ML estimates for real and hypothetical materials

I41/amd YVO4(100) on F-43m InAs(110)
functional: ML-r2SCAN+rVV10
remark: this method failed a lab check
work of separation: 0.57 J/m²

antifluorite Be2C (111) on orthorhombic GeS (100)
functional: ML-r2SCAN+rVV10
remark: this method failed a lab check
work of separation: 0.51 J/m²

B2 PrMg (110) on orthorhombic InI (010)
functional: ML-r2SCAN+rVV10
remark: this method failed a lab check
work of separation: 1.15 J/m²

cubic CsHgF3 (100) on cubic Mo3Ge (100)
functional: ML-r2SCAN+rVV10
remark: this method failed a lab check
work of separation: 3.17 J/m²

hexagonal AlB2 (0001) on orthorhombic Sr3Sn2O7 (100), fit 2
functional: ML-r2SCAN+rVV10
remark: this method failed a lab check
work of separation: 1.08 J/m²

Ruddlesden-Popper Ba2ZrS4 (001) on monoclinic InTaO4 (010)
functional: ML-r2SCAN+rVV10
remark: this method failed a lab check
work of separation: 0.95 J/m²

Pnnm InS(010) on Fdd2 Ba3C4(010)
functional: ML-r2SCAN+rVV10
remark: this method failed a lab check
work of separation: 1.12 J/m²

Fm-3m Cu(110) on Fm-3m Cu(110), fit 3
functional: ML-r2SCAN+rVV10
remark: this method failed a lab check
work of separation: 3.73 J/m²

tetragonal InGaP2 (112) [zincblende (110)] on hexagonal Ru (10-10), fit 2
functional: ML-r2SCAN+rVV10
remark: this method failed a lab check
work of separation: 3.33 J/m²

cubic Sc2O3 (110) on α-BiTaO4 (110)
functional: ML-r2SCAN+rVV10
remark: this method failed a lab check
work of separation: 1.80 J/m²

chalcopyrite CuBS2 (110) on hexagonal PtSn (10-10), fit 3
functional: ML-r2SCAN+rVV10
remark: this method failed a lab check
work of separation: 0.59 J/m²

Fm-3m NbN(100) on I4/mmm NbGa3(101)
functional: ML-r2SCAN+rVV10
remark: this method failed a lab check
work of separation: 2.10 J/m²

MoSi2-type TaNi2 (001) on tetragonal CaHCl (001)
functional: ML-r2SCAN+rVV10
remark: this method failed a lab check
work of separation: 0.57 J/m²

hexagonal NdGa2 (0001) on rhombohedral As (0001)
functional: ML-r2SCAN+rVV10
remark: this method failed a lab check
work of separation: 2.05 J/m²

orthorhombic ZrPtGe (001) on tetragonal BaTiO3 (110)
functional: ML-r2SCAN+rVV10
remark: this method failed a lab check
work of separation: 1.73 J/m²

Fm-3m Al(111) on Pm-3m CsPbCl3(110), fit 3
functional: ML-r2SCAN+rVV10
remark: this method failed a lab check
work of separation: 0.38 J/m²